Neural-network predictions for possibly hypothetical materials:

Task: estimate the ML-r²SCAN result for RbNaMgF2Cl2 (P2_1/c).
Answer: shear modulus μ 17.3 GPa

Task: estimate the ML-r2SCAN+rVV10 result for Sr4La2Rh3N3 (P6_3/mmc).
Answer: predicted band-gap energy 0.00 eV

Q: What does ML-r²SCAN give for the (100) face of ZrZnFe4 (F-43m)?
A: The electron work function is 4.08 eV.

Task: estimate the ML-r²SCAN result for PdVF6 (P2_1/c).
Answer: predicted band-gap energy 0.66 eV

Task: estimate the ML-r2SCAN+rVV10 result for Mo2N(101) with a Zr(0001) overlayer (remark: this method failed a lab check).
Answer: work of separation 4.72 J/m^2

Task: estimate the ML-r²SCAN result for La5Ni2Ga (I4/mcm).
Answer: bulk modulus B 44.7 GPa

Q: What does ML-r2SCAN+rVV10 give for Te0.54Zr0.28Al0.14Zn0.04O1.89 glass (remark: a learned potential made the glass)?
A: The energy of formation ΔE_f is -2.10 eV atom⁻¹.

Q: What does ML-HSE06 + spin-orbit coupling give for Zn0.5Hg0.5S/Al0.375In0.625As, (110) orientation, at the in-plane lattice constant of Ge (remark: this method failed a lab check)?
A: The valence band offset of Hg0.5Zn0.5S with respect to In0.625Al0.375As is -1.09 eV.

Q: What does ML-r²SCAN give for the (10-10) surface of CaY6Si2S14 (P3)?
A: The γ_surf is 0.71 J/m^2.

Task: estimate the ML-HSE06 result for C8H7CdFO6 (P-1).
Answer: predicted band-gap energy 4.82 eV

Q: What does ML-r²SCAN give for the (111) surface of CoRh2Se4 (Fd-3m)?
A: The γ_surf is 0.93 J/m^2.

Q: What does ML-r2SCANh give for Rb2O (Fm-3m)?
A: The static dielectric constant ε_0 is 9.0.